Learned estimates of DFT results for possibly hypothetical materials.

Calculations on Al2 Ge1 Mn1 O6 (R3, rhombohedral) with ML-r2SCAN+U yield a hole mass of 8.4 m₀.